Calculated results with some random noise added

When Si substituting for Hf directly beside a single Cu interstitial in monoclinic HfO2 is calculated with approximate HSE06 (remark: some electrons of Si_Hf(-2) may be the host's own), the fixed-charge binding energy for Si_Hf(-2) + Cu_i(+1) → Si_Hf–Cu_i(-1) is 2.1 eV.
When N at a site normally held by O next to substitutional Ca on the Al site in alpha-Al2O3 (R-3c) is calculated with approximate HSE06, the charge-conserving binding energy for Ca_Al(-1) + N_O(0) → Ca_Al–N_O(-1) is 0.47 eV.
We ran approximate HSE06 on the first-neighbour pair formed by the Mg_Si substitutional defect and a vacancy on the Si sublattice in 4H-SiC (remark: Mg_Si–v_Si(0) can rearrange into a lower defect; Mg_Si–v_Si can rearrange into a lower defect; v_Si can rearrange into a lower defect) and found that its binding energy for all-neutral constituents is 1.53 eV.
We ran approximate HSE06 on nitrogen in place of one oxygen atom beside an Al_Hf substitution in HfZrO4 (Pc) (an ordered alloy) and found that its binding energy of the complex formed via Al_Hf(-1) + N_O(+4) → Al_Hf–N_O(+3) is 3.12 eV.
We ran approximate HSE06 on a complex of fluorine replacing an oxygen atom and lanthanum in place of one strontium atom in tetragonal SrTiO3 (remark: sensitive to the host's soft mode; the perfect host can distort, which the reference lacks) and found that its binding energy at E_F = the host's own trapped hole's level is 0.07 eV.
When a complex of O replacing a N atom and Si on the B site in h-BN (P63/mmc) is calculated with approximate HSE06, the binding energy of the neutral pair is 3.19 eV.
We ran approximate HSE06 on S on As's site next to Te on As's site in CuAu-type InGaAs2 (an ordered alloy) and found that its binding energy with the Fermi level at mid-gap is 0.06 eV.
We ran approximate HSE06 on Al on Ga's site next to a vacancy of In in crystalline InGaZnO4, with Ga and Zn ordered in rows (remark: Al_Ga–v_In(-2) can rearrange into a lower defect; Al_Ga–v_In can rearrange into a lower defect) and found that its binding energy (positive if they attract) (Al_Ga(0) + v_In(-2) → Al_Ga–v_In(-2)) is -0.07 eV.
We ran approximate HSE06 on Si on In's site next to Si on In's site in c-In2O3 and found that its binding energy for Si_In(+1) + Si_In(+1) + h⁺ → Si_In–Si_In(+3) is 1.07 eV.
We ran approximate HSE06 on a missing Ga atom beside P at a N site in hexagonal GaN (remark: P_N–v_Ga can rearrange into a lower defect) and found that its fixed-charge binding energy for P_N(0) + v_Ga(-1) → P_N–v_Ga(-1) is 2.52 eV.
We ran approximate HSE06 on a complex of an empty W lattice site and N occupying one S site at nearest-neighbour separation in 2H-WS2 (P63/mmc) and found that its pair binding energy at total charge -2 is -0.26 eV.
When the first-neighbour pair formed by one B atom in place of a host Ge atom and a single Si vacancy in zinc-blende SiGe (F-43m) (an ordered alloy) is calculated with approximate HSE06, the binding energy (positive if they attract) (between neutral defects) is 0.83 eV.